# ML estimates for possibly hypothetical materials (not first-principles results)

Zr16Al6S5 [P2/m] | ML-r²SCAN | r2SCAN plasma frequency: 2.0 eV
tetragonal WFe4Al5 [P4/mmm] | ML-r²SCAN | plasma frequency: 2.8 eV
cubic In8Ag3Pt [Fm-3m] | ML-r²SCAN | r2SCAN plasma frequency: 6.2 eV
rhombohedral Y2MoFe3 [R-3m] | ML-r²SCAN, from the Fermi surface | direction-averaged plasma frequency: 2.7 eV
tetragonal ordered SnAs0.75P0.25 [P4/mmm] | ML-r²SCAN | plasma frequency: 8.4 eV
trigonal Ce4LuScTe5 [P-3m1] | ML-r²SCAN+rVV10 | plasma frequency: 2.7 eV
triclinic Ca12Mn6In [P-1] | ML-r²SCAN | plasma frequency: 1.6 eV
orthorhombic BaCa2Ge4 [Immm] | ML-r²SCAN | plasma frequency: 3.3 eV
Nb2AlBi3 [I-43m] | ML-r²SCAN | plasma frequency: 1.5 eV
Y3Cu2Sn4 [C2/m] | ML-r²SCAN | plasma frequency: 3.0 eV
cubic V6InSb [Pm-3] | ML-r²SCAN | plasma frequency: 1.8 eV
cubic Sc6AgGaC2 [Fm-3m] | ML-r²SCAN | plasma frequency: 1.8 eV
monoclinic Ba14Sc4Si21Ni8Pd3 [Pm] | ML-r²SCAN | plasma frequency: 2.1 eV
monoclinic Sc2CoGe2 [C2/m] | ML-r²SCAN | plasma frequency: 2.0 eV
hexagonal Pa3C2As [P63/mmc] | an ML model of the bands' velocities (r²SCAN, with PBEsol's spin-orbit correction) | r2SCAN plasma frequency: 2.5 eV
rhombohedral YTaTiIr4Pd [R-3m] | ML-r²SCAN | plasma frequency: 3.3 eV
tetragonal YFe2B2C [I4/mmm] | ML-r²SCAN | plasma frequency: 3.0 eV
orthorhombic GdCr4Al8 [Pmma] | ML-r²SCAN | plasma frequency: 2.0 eV
tetragonal Sc4MnRu5 [P4/mmm] | ML-r²SCAN | plasma frequency: 5.3 eV
tetragonal Ba14Ti3PPd [I4/mmm] | ML-r²SCAN+rVV10 | plasma frequency: 1.2 eV
orthorhombic Ta3Se2 [Aem2] | ML-r²SCAN | plasma frequency: 1.0 eV
tetragonal Ti4IrIn5 [P4/mmm] | ML-r²SCAN | plasma frequency: 3.0 eV
monoclinic K2Ni2PuS4 [C2/m] | ML-r²SCAN | plasma frequency: 1.1 eV
orthorhombic MnPdTe [Pnma] | ML-r²SCAN | plasma frequency: 1.5 eV
tetragonal ThTcSi [P4/nmm] | ML-r²SCAN | plasma frequency: 3.2 eV
triclinic Ni2RhTe4 [P-1] | ML-r²SCAN | plasma frequency: 3.3 eV
Y4Sc2ZnGa5Rh4 [Cm] | ML-r²SCAN | plasma frequency: 3.1 eV
hexagonal CrFe3As4 [P63mc] | ML-r²SCAN | plasma frequency: 1.8 eV
orthorhombic ThTc4Ge2 [Pnnm] | ML-r²SCAN | plasma frequency: 2.6 eV
cubic Sr2RhN [Fm-3m] | ML-r²SCAN+rVV10 | plasma frequency: 4.1 eV
hexagonal SnYTe4 [P-6m2] | ML-r²SCAN+rVV10 | plasma frequency: 3.1 eV
MgNi4Au [F-43m] | ML-r²SCAN | plasma frequency: 4.5 eV